Learned estimates of DFT results for materials that may not exist.

## Bi3Ca7N2 in I4/mmm
ML-r2SCAN+rVV10 results
interband ε2 (1 eV): 5.4

## La3Mg12BRu in F-43m
ML-r2SCAN results
interband ε2 (1 eV): 50

## CuCo2Te4Se2 in P63/m
ML-r2SCAN+rVV10 results
interband ε2 (1 eV): 24

## Ga6Ti2Ca in P42/nmc
ML-r2SCAN results
interband ε2 (1 eV): 31

## Ta5VRu4 in Pm-3m
ML-r2SCAN results
interband ε2 (1 eV): 40

## Ga3Ni5 in C2/c
ML-r2SCAN results
interband ε2 (1 eV): 45

## AgNi5MgHf4Ge in P63/mmc
ML-r2SCAN results
interband ε2 (1 eV): 38

## Au2Rh7Ti2Mg2Ca12 in C2/m
ML-r2SCAN results
interband ε2 (1 eV): 30

## InFeCuBPt in C2/m
ML-r2SCAN results
interband ε2 (1 eV): 38

## SnCuSr2O6 in Fm-3m
ML-r2SCAN+U results
interband ε2 (1 eV): 8

## HfMo6Ti2 in C2/m
ML-r2SCAN results
interband ε2 (1 eV): 54

## Ir5Ge2 in C2/c
ML-r2SCAN results
interband ε2 (1 eV): 46

## Ir2Hf2Si in C2/c
ML-r2SCAN results
interband ε2 (1 eV): 37

## SrAu in P6/mmm
ML-r2SCAN results
interband ε2 (1 eV): 22

## In2Cr2SrBa in P-3m1
ML-r2SCAN results
interband ε2 (1 eV): 23

## Sc6PdAg5 in Immm
ML-r2SCAN results
interband ε2 (1 eV): 10

## MgCu2AuCa in P-3m1
ML-r2SCAN results
interband ε2 (1 eV): 28

## Al3RuSc3Si2 in P-62m
ML-r2SCAN results
interband ε2 (1 eV): 24

## ZnPd2Sr4 in Cm
ML-r2SCAN results
interband ε2 (1 eV): 30

## Y8As3PSe4 in P31m
ML-r2SCAN results
interband ε2 (1 eV): 3.7

## Pd2GaSn in P4/mmm
ML-r2SCAN results
interband ε2 (1 eV): 34

## Si3NiNb2Ge3 in P4/mmm
ML-r2SCAN results
interband ε2 (1 eV): 28

## In4AgSr in C2/m
ML-r2SCAN results
interband ε2 (1 eV): 56

## Y3CBi in Cmmm
ML-r2SCAN results
interband ε2 (1 eV): 17

## Sn3Cu2Ca3 in Cmcm
ML-r2SCAN results
interband ε2 (1 eV): 15

## Sc5MgSe4 in I4/m
ML-r2SCAN+rVV10 results
interband ε2 (1 eV): 27

## Bi3Cr2 in P63/mmc
ML-r2SCAN results
interband ε2 (1 eV): 38

## ZnPdZr in P-62m
ML-r2SCAN results
interband ε2 (1 eV): 29

## Sr15NbGa6Ag5Au8 in Cm
ML-r2SCAN results
interband ε2 (1 eV): 32

## AlZrHf in P63/mmc
ML-r2SCAN results
interband ε2 (1 eV): 22

## Pd2Cu2FeCdBa2 in P-6m2
ML-r2SCAN results
interband ε2 (1 eV): 27

## YBSb2 in R-3m
ML-r2SCAN+rVV10 results
interband ε2 (1 eV): 19